Estimates for ideal, clean interfaces

ML-estimated r²SCAN+rVV10 gives CaZrO₃(010) covered by Co₂MnAl(100) (remark: this method failed a lab check: work of separation) an ideal work of separation of 2.12 J/m².

ML-estimated r²SCAN+rVV10 gives Fm-3m Rh(110) on I-42d MgGeP2(001) (remark: this method failed a lab check: work of separation) an ideal work of separation of 3.73 J/m².

ML-estimated r²SCAN+rVV10 gives F-43m AlAs(110) on Fddd Sc2Se3(001) an ideal work of separation of 1.24 J/m².

ML-estimated r²SCAN+rVV10 predicts that InOF(101) covered by GaSb(110) has an ideal work of separation of 0.72 J/m².

ML-estimated r²SCAN+rVV10 predicts that Fm-3m SrF2(110) on Fd-3m MgRh2O4(100) has an ideal work of separation of 1.1 J/m².

ML-estimated r²SCAN+rVV10 predicts that K(110) deposited on LiGaO₂(010) (remark: this method failed a lab check: a work of adhesion's change between two substrates) has an ideal work of separation of 0.72 J/m².

ML-estimated r²SCAN+rVV10 gives Yb(100) covered by CoSi₂(110) an ideal work of separation of 2.78 J/m².

ML-estimated r²SCAN+rVV10 predicts that Ba(110) on LiGaO2(010) (β-NaFeO2 structure) (remark: this method failed a lab check: a work of adhesion's change between two substrates) has an ideal work of separation of 1.68 J/m².